{"formula": "lanthanum in iridium at 900 K", "xc": "ML-DFT-r2SCAN", "Gibbs free energy of grain boundary segregation [eV]": -2.18}
{"formula": "thallium in ruthenium at 850 K", "xc": "ML-DFT-r2SCAN", "Gibbs free energy of grain boundary segregation [eV]": -0.94}
{"formula": "Hg in Au at 550 K", "xc": "ML-DFT-r2SCAN", "Gibbs free energy of grain boundary segregation [eV]": -0.27}
{"formula": "selenium in silver at 500 K", "xc": "ML-DFT-r2SCAN", "Gibbs free energy of grain boundary segregation [eV]": -0.34}